Surrogate-model predictions for possibly hypothetical materials:

[ML-r2SCAN+rVV10 with HSE06 band edges] ScF3(110) covered by tetragonal ZrO2(101): valence band offset of the film with respect to the substrate = 2.60 eV
[ML-r2SCAN+rVV10 with HSE06 band edges] Ag(111) on top of BeO(11−20) (wurtzite structure): n-type SBH = 4.98 eV
[ML-r2SCAN+rVV10] amorphous Ni57La43 oxynitride with 25% N (remark: a learned potential made the glass): formation energy = -2.14 eV/atom
[ML-DFT (r2SCAN)] film of LaPt on a-Al2O3, with 4.5 interfacial O atoms per nm² (remark: a learned potential made the glass; this method failed a lab check): Φm,eff = 3.59 eV
[ML-DFT (r2SCAN)] film of crystalline Hf3NbN4 on a-SiO2 (remark: a learned potential made the glass): rigid work of separation = 0.56 J m⁻²
[ML-DFT (r2SCAN)] orthorhombic La3SbC (Cmcm): ħω_p = 2.24 eV
[ML-r2SCAN+rVV10] amorphous Si90La10 oxide (remark: a learned potential made the glass): formation energy = -3.05 eV/atom
[ML-DFT (r2SCAN)] β-Ga2O3(010) with a PtSn overlayer: interfacial energy γ = 1.67 J m⁻²
[ML-r2SCAN+rVV10] K6Sr3MgBe2P6 (Pccm): hole mass = 1.43 m0
[ML-DFT (r2SCAN)] orthorhombic Y2GaGe2 (Immm): shear modulus = 47.0 GPa
[ML-DFT (r2SCAN)] monoclinic BaY2TiO6 (C2/m): hole mass = 2.16 m0
[ML-DFT (r2SCAN)] film of TaTi on a-HfO2, with 4.5 interfacial O atoms per nm² (remark: a learned potential made the glass): rigid work of separation = 3.58 J m⁻²
[ML-DFT (r2SCAN)] monoclinic CdGeAsP (Cc): optical dielectric constant calculated with r2SCAN = 12.5
[ML-r2SCAN with hybrid band edges] a-GeO2/Si3Ge interface (remark: a learned potential made the glass; this method failed a lab check): conduction-band offset ΔEc (insulator relative to the semiconductor) = 0.85 eV
[ML-DFT (r2SCAN)] Sr2CaAu4Zn3 (P-4m2): ħω_p = 4.32 eV
[ML-r2SCAN+rVV10] RbThIn2S2F3 (Cmmm): estimated electronic band gap = 1.05 eV
[ML-r2SCAN with HSE06 band edges] monoclinic CdAu2F8 (P21/c), Cd-on-Au antisite defect (Cd(Au)) (remark: further charges may be stable): (0/−) level relative to the valence band maximum = 2.13 eV
[ML-hybrid DFT (HSE06)] monoclinic Be3Ge15Te7PN19 (Pm): estimated electronic band gap = 1.35 eV
[ML-r2SCAN with HSE06's shift] a-S0.6Te0.3Sr0.1 (remark: a learned potential made the glass; this method failed a lab check): estimated E_Tauc = 1.12 eV
[ML-r2SCAN with HSE06 band edges] Sn4As3 on Si(110) (remark: this method failed a lab check): n-type SBH = 0.58 eV
[ML-r2SCAN with HSE06 band edges] c-BN(110) with a Re overlayer (remark: this method failed a lab check): n-type SBH = 3.15 eV
[ML-r2SCAN+rVV10] monolayer PtTe2 on ZrSiS: unrelaxed W_sep = 0.33 J m⁻²
[ML-HSE06 + SOC] interface of Ge with Cd0.125Mg0.875S0.9375Se0.0625 on In0.25Ga0.75As(001) (remark: this method failed a lab check): valence band offset of the first layer with respect to the second layer = 2.47 eV
[ML-DFT (r2SCAN)] BiMnF6 (P21/m), at 300 K: κ_lat without phonon-isotope scattering = 1.38 W/m-K
[ML-r2SCAN with HSE06 band edges] ErPdBi (F-43m), Pd vacancy, in the growth that favours it most (remark: further charges may be stable): formation energy (EF = Eg/2) = 0.38 eV
[ML-DFT (r2SCAN)] rhombohedral Mn2AlCr3Se8 (R3), evaluated at temperature T = 300 K: κ_lat without phonon-isotope scattering = 7.0 W/m-K
[ML-HSE06 + SOC] interface of InP with InAlN (In content 18.75%) on In0.25Al0.75N(10−10) (remark: this method failed a lab check): valence band offset of the first layer with respect to the second layer = 1.00 eV
[ML-r2SCAN+rVV10] monoclinic AgAuBr2 (C2/m): hole mass = 0.90 m0
[ML-r2SCAN+rVV10 with HSE06 band edges] Sr2TiO4(001) covered by tetragonal GeO2(110): valence band offset of the film with respect to the substrate = -2.84 eV
[ML-DFT (r2SCAN)] tetragonal La5Mg4Zn4 (I4/m): E_f = -0.21 eV/atom
[ML-r2SCAN+rVV10] SnTe(100) with a ScAl3(100) overlayer, coincidence cell 2 (remark: this method failed a lab check): work per unit area to separate the interface into two free surfaces = 1.20 J m⁻²
[ML-r2SCAN+rVV10] amorphous Zr36Hf28Ti25Al11 oxide (remark: a learned potential made the glass): elastic modulus (E) = 138 GPa